## HfRh3 contact to AlN(0001)
ML-r²SCAN results
interface energy: 2.02 J/m²

## CdTiSe3 (P63/mmc, No. 194)
ML-r2SCAN+rVV10 results
predicted band gap: 0.00 eV

## YCrMoO5 (Pbam), at 300 K
ML-r2SCAN+U results
isotopically pure lattice thermal conductivity: 6.0 W/(m K)

## PtTe5 (P-3m1), neutral Te vacancy, Te-rich
ML-r²SCAN results
defect formation energy: 0.90 eV

## CoSiAgPdO6 (I4mm, No. 107)
ML-r²SCAN results
hole mass: 3.7 m_e

## RhAs contact to Ga2AsP(001)
ML-r2SCAN with HSE06 band edges results
remark: this method failed a lab check
electron barrier: 1.18 eV

## Al8ZnCu3Si4Pt8 (P-42m, No. 111)
ML-r²SCAN results
bulk modulus: 163 GPa

## Au(111) on NaF(001) (rock salt structure)
ML-r2SCAN+rVV10 with HSE06 band edges results
electron barrier: 5.02 eV